Zn3CuNi10Sn15 [R-3m], (0001) surface by ML-r²SCAN+rVV10 => surface energy per unit area 0.9 J m⁻²